{"formula": "Mn2PrBaO6", "sg": "Pmmm", "xc": "ML-r²SCAN", "remark": "4f moments left out", "Weiss constant θ [K]": 557}